Rough figures, taken from calculations and perturbed at random.

For reference, the approximate PBE0 complex binding energy (positive = bound) for Mg<sub>Si</sub><sup>2-</sup> + H<sub>i</sub><sup>1+</sup> ⇌ (Mg<sub>Si</sub>–H<sub>i</sub>)<sup>1-</sup> for the H<sub>i</sub>–Mg<sub>Si</sub> complex in beta-Si<sub>3</sub>N<sub>4</sub> (P6<sub>3</sub>/m, no. 176) is 1.87 eV.
The entry for the Mg<sub>Hf</sub>–La<sub>Hf</sub> complex in polar orthorhombic HfO<sub>2</sub> (Pca2<sub>1</sub>, no. 29) records the approximate HSE06 hybrid DFT metastable (3−/2−) CTL below the CBM as about 4.92 eV.
For the complex binding energy (positive = bound) for neutral pair from neutral constituents for the Y<sub>Ca</sub>–Y<sub>Ca</sub> complex in fluorite CaF<sub>2</sub> (remark: the host may rearrange around Y_Ca–Y_Ca(0)), the approximate HSE06 hybrid DFT value is 0.74 eV.
Checked the approximate r2SCAN+rVV10 with HSE06 band edges n-type SBH for PtTe<sub>2</sub>/1L PtSe<sub>2</sub> (remark: this method failed a lab check: a barrier's change between two contacts, against spectra) and got 0.5 eV.
The value we adopt for the approximate PBE0 (2−/1−) CTL above the VBM of the Ti<sub>Hf</sub>–Sc<sub>Hf</sub> complex in monoclinic HfO<sub>2</sub> is about 4.13 eV.
